crystal  space group  method  mh [m_0]
Ca3Ce2HfN6  C2/m  ML-DFT-r2SCAN  1.28